Predictions of a model fitted to DFT (not calculations)

ML-HSE predicts that Ni on In's site in InVO4 (Cmcm) (remark: further charges may be stable) has a transition level above valence band (+1/0) of 0.78 eV.

ML-HSE gives a Se_i center in orthorhombic HfBa2Se4 (Cmce, #64) (remark: further charges may be stable) a transition level above valence band (+1/0) of 0.38 eV.

ML-r²SCAN with HSE06 band edges gives interstitial O in Sr3W2O9 (R-3c) (remark: further charges may be stable) a transition level above valence band (+1/0) of 1.28 eV.

ML-HSE gives a Ni_Ca center in tetragonal TiCaN2 (I-42d, #122) (remark: further charges may be stable) a transition level above valence band (+1/0) of 0.61 eV.